Rough figures, taken from calculations and perturbed at random.

What does approximate HSE06 hybrid DFT give for the (0/−) CTL below the CBM of the antimony–vacancy pair (E center) (Sb_Si–V_Si) in diamond cubic silicon (Fd-3m)? 0.39 eV.
Next is a silicon–vacancy defect pair (Si_C–V_C) in 4H-silicon carbide (remark: Si_C–v_C can rearrange into a lower defect), where approximate HSE06 hybrid DFT puts the (0/−) CTL below the CBM at 0.38 eV.
Density functional theory with approximate HSE06 hybrid DFT puts the (2+/−) CTL below the CBM for Al on Si's site next to N on O's site in HfSiO4 (I41/amd) (remark: the host may rearrange around Al_Si–N_O(+2)) at about 5.14 eV.
Here the (0/−) CTL below the CBM for N on S's site next to O on S's site in 2H-WS2 (P63/mmc) (remark: N_S–O_S(0) has its parts in two layers) is given by approximate HSE06 hybrid DFT as 1.29 eV.
Estimated (0/−) CTL below the CBM for a beryllium–silicon defect pair (Be_B–Si_As) in cubic boron arsenide (F-43m) (approximate HSE06 hybrid DFT): about 1.32 eV.
According to approximate HSE06 hybrid DFT, the (2+/0) CTL below the CBM for a phosphorus–hydrogen defect pair (P_Ge–H_i) in zinc-blende GeSi (modeled as an ordered alloy) (remark: at or just beyond a band edge in HSE06) equals about 1.2 eV.
For a magnesium–vacancy defect pair (Mg_Zn–V_O) in B4 zinc oxide, the (2+/0) CTL below the CBM at the approximate HSE06 hybrid DFT level of theory is 0.8 eV.
In the approximate HSE06 hybrid DFT description of interstitial H next to interstitial N in wurtzite AlN (P63mc) (remark: H_i–N_i(-4) may not be converged), the (2−/4−) CTL below the CBM is 0.1 eV.
Going by approximate HSE06 hybrid DFT, the (0/−) CTL below the CBM for a magnesium–vacancy defect pair (Mg_Cu–V_O) in cubic cuprous oxide (Pn-3m) (remark: Mg_Cu–v_O(0) has rearranged away from the named sites) should be about 0.32 eV.
Approximate HSE06 hybrid DFT puts the (0/−) CTL below the CBM for an iron–lithium defect pair (Fe_Ga–Li_Ga) in β-gallium oxide (C2/m) at 3.04 eV.
We report the approximate HSE06 hybrid DFT (0/2−) CTL below the CBM for a gallium–gallium defect pair (Ga_Ti–Ga_Ti) in rutile titanium dioxide (remark: sensitive to the host's soft mode; Ga_Ti–Ga_Ti can rearrange into a lower defect) as 3.11 eV.
What does approximate PBE0 give for the (−/2−) CTL below the CBM of a lanthanum–yttrium defect pair (La_Ca–Y_Ca) in fluorite calcium fluoride (remark: the host may rearrange around La_Ca–Y_Ca(-1); the host may rearrange around La_Ca–Y_Ca(-2); at or just beyond a band edge in HSE06)? about 0.44 eV.
The approximate HSE06 hybrid DFT data give the (0/−) CTL below the CBM for F on O's site next to Y on Zr's site in monoclinic ZrO2 (P21/c) as -0.10 eV.
We consider F on O's site next to Zn on Sn's site in rutile SnO2 (P42/mnm), for which the approximate HSE06 hybrid DFT (0/−) CTL below the CBM is about 1.57 eV.
